Estimates for ideal, clean interfaces

With surrogate r2SCAN+rVV10, we obtain for Pnma Ni2Si(100) on Fm-3m NiSi2(110) a work of separation of 3.12 J/m^2.
Calculations on the Sr (0001)/LiZn (100) interface with surrogate r2SCAN+rVV10 yield a work of separation of 1.05 J/m^2.
Calculations on I41/amd Sn(101) on C2/m NbSb2(10-1) with surrogate r2SCAN+rVV10 yield a work of separation of 0.95 J/m^2.
With surrogate r2SCAN+rVV10, we obtain for the ZrRu (110)/CeO2 (111) interface (remark: this method failed a lab check: work of separation) a work of separation of 2.67 J/m^2.
With surrogate r2SCAN+rVV10, we obtain for the Ni3N (0001)/TiS2 (0001) interface (remark: this method failed a lab check: work of separation) a work of separation of 2.08 J/m^2.
With surrogate r2SCAN+rVV10, we obtain for the NbGe2 (0001)/AgCoO2 (0001) interface (remark: this method failed a lab check: work of separation) a work of separation of 2.17 J/m^2.
With surrogate r2SCAN+rVV10, we obtain for the V8N (110)/YSb (100) interface a work of separation of 2.62 J/m^2.
Calculations on the Sn (110)/tetragonal YSi2 (001) interface with surrogate r2SCAN+rVV10 yield a work of separation of 1.48 J/m^2.
With surrogate r2SCAN+rVV10, we obtain for the Nb (110)/ZrSi (001) interface a work of separation of 3.45 J/m^2.
With surrogate r2SCAN+rVV10, we obtain for the MoO3 (100)/KAuO2 (010) interface a work of separation of 0.35 J/m^2.
With surrogate r2SCAN+rVV10, we obtain for the NbP (001)/YNi2 (100) interface a work of separation of 3.61 J/m^2.
Calculations on the SrF2 (110)/CaGeN2 (110) interface with surrogate r2SCAN+rVV10 yield a work of separation of 0.71 J/m^2.